Task: estimate the ML-DFT-r2SCAN result for crystalline Rh on top of a-Al$_2$O$_3$, with 2 O/nm² at the interface (remark: a learned potential made the glass).
Answer: unrelaxed W$_{sep}$ 1.43 J/m²

Task: estimate the ML-DD-RSH-CAM result for magnesium replacing thulium (Mg$_{\mathrm{Tm}}$) in Tm$_2$Ti$_2$O$_7$ (space group No. 227) (remark: further charges may be stable; 4f levels left out).
Answer: trap level E$_t$ − E$_v$ (0/-1) 1.33 eV

Q: What does ML-DFT-HSE06 give for Sc2CF2 (space group P-3m1)?
A: The high-frequency dielectric constant ε$_∞$ is 5.90.

Q: What does ML-r2SCAN with HSE06 band edges give for chlorine replacing oxygen (Cl$_{\mathrm{O}}$) in Sr$_2$MnTaO$_6$ (space group No. 14) (in the growth that favours it most) (remark: further charges may be stable)?
A: The defect formation energy at mid-gap is 1.86 eV.